Surrogate-model predictions

We ran estimated HSE06 on a vacancy of Al next to interstitial Cu in θ-Al2O3 (space group C2/m) (remark: shallow levels aren't counted) and found that its (+1/0) defect level above the top of the valence band is 0.8 eV. When Ga on Si's site next to Zn on Si's site in α-quartz SiO2 (space group P3221) is calculated with estimated HSE06 (remark: shallow levels aren't counted), the (-2/-3) defect level above the top of the valence band is 4.5 eV. We ran estimated HSE06 on Sn on Mo's site next to interstitial Na in 2H-MoS2 (space group P63/mmc) (remark: shallow levels aren't counted) and found that its acceptor ionization energy (0/-1) is 0.23 eV. We ran ML-estimated HSE06 on a N–Fe defect pair (N<sub>O</sub>–Fe<sub>Zn</sub>) in ZnO (remark: shallow levels aren't counted) and found that its (+1/0) defect level above the top of the valence band is 1.07 eV. We ran estimated HSE06 on Ga on Ca's site next to Zr on Ca's site in CaF2 (space group Fm-3m) (remark: shallow levels aren't counted) and found that its (+1/0) defect level above the top of the valence band is 7.23 eV. We ran ML-HSE06 on a P–La defect pair (P<sub>Ti</sub>–La<sub>Ti</sub>) in antiferrodistortive SrTiO<sub>3</sub> (remark: shallow levels aren't counted) and found that its (+1/0) defect level above the top of the valence band is 0.65 eV. We ran surrogate HSE06 on As on Ga's site next to Ti on Ga's site in wurtzite GaN (space group P63mc) (remark: shallow levels aren't counted) and found that its (+3/+2) defect level above the top of the valence band is 1.88 eV. We ran ML-HSE06 on a N–Nb defect pair (N<sub>i</sub>–Nb<sub>Al</sub>) in AlN (remark: shallow levels aren't counted) and found that its (+1/0) defect level above the top of the valence band is 3.71 eV. When a H–Sc defect pair (H<sub>i</sub>–Sc<sub>C</sub>) in 4H-SiC is calculated with ML-HSE06 (remark: shallow levels aren't counted), the (+2/+1) defect level above the top of the valence band is 0.7 eV. When a Be–As defect pair (Be<sub>Si</sub>–As<sub>O</sub>) in tetragonal HfSiO<sub>4</sub> (space group No. 141) is calculated with ML-estimated HSE06 (remark: shallow levels aren't counted), the acceptor ionization energy (0/-1) is 3.09 eV. We ran surrogate HSE06 on a W–Nb defect pair (W<sub>Hf</sub>–Nb<sub>Hf</sub>) in monoclinic HfO<sub>2</sub> (space group No. 14) (remark: shallow levels aren't counted) and found that its (+2/+1) defect level above the top of the valence band is 3.3 eV. When a Te–In defect pair (Te<sub>O</sub>–In<sub>O</sub>) in cubic In<sub>2</sub>O<sub>3</sub> is calculated with ML-HSE06 (remark: shallow levels aren't counted), the (+3/+1) defect level above the top of the valence band is 1.82 eV. When a Na interstitial adjacent to a vanadium substitutional in Ge is calculated with surrogate HSE06 (remark: shallow levels aren't counted), the (+2/0) defect level above the top of the valence band is 0.08 eV. When a Na–Ti defect pair (Na<sub>i</sub>–Ti<sub>Zr</sub>) in m-ZrO<sub>2</sub> is calculated with estimated HSE06 (remark: shallow levels aren't counted), the (+1/0) defect level above the top of the valence band is 3.39 eV. When Ag on In's site next to Al on In's site in zinc-blende InP (space group F-43m) is calculated with estimated HSE06 (remark: shallow levels aren't counted), the (-1/-2) defect level above the top of the valence band is 0.6 eV. When Cd on B's site next to interstitial H in cubic BAs (space group F-43m) is calculated with ML-predicted HSE06 (remark: shallow levels aren't counted), the (0/-2) defect level above the top of the valence band is 1.62 eV. We ran estimated HSE06 on a Co–N defect pair (Co<sub>i</sub>–N<sub>O</sub>) in MgO (remark: shallow levels aren't counted) and found that its (+1/0) defect level above the top of the valence band is 3.88 eV. When a Ga–C defect pair (Ga<sub>As</sub>–C<sub>As</sub>) in GaAs is calculated with ML-estimated HSE06 (remark: shallow levels aren't counted), the acceptor ionization energy (0/-1) is 0.44 eV. We ran ML-HSE06 on a Cu–vacancy defect pair (Cu<sub>i</sub>–V<sub>Si</sub>) in Si (remark: shallow levels aren't counted) and found that its (+1/0) defect level above the top of the valence band is 0.23 eV. When a Mn–Ga defect pair (Mn<sub>i</sub>–Ga<sub>La</sub>) in hexagonal La<sub>2</sub>O<sub>3</sub> (space group No. 164) is calculated with ML-estimated HSE06 (remark: shallow levels aren't counted), the (+5/+4) defect level above the top of the valence band is 0.99 eV. When a vacancy–Ti defect pair (V<sub>Te</sub>–Ti<sub>Cd</sub>) in CdTe is calculated with ML-estimated HSE06 (remark: shallow levels aren't counted), the (+3/+2) defect level above the top of the valence band is 0.11 eV. When a Mn–vacancy defect pair (Mn<sub>i</sub>–V<sub>O</sub>) in rhombohedral LaAlO<sub>3</sub> (space group No. 167) is calculated with ML-HSE06 (remark: shallow levels aren't counted), the (+4/+3) defect level above the top of the valence band is 2.1 eV. When a Cu–Be defect pair (Cu<sub>i</sub>–Be<sub>C</sub>) in diamond (C) is calculated with estimated HSE06 (remark: shallow levels aren't counted), the acceptor ionization energy (0/-1) is 1.53 eV.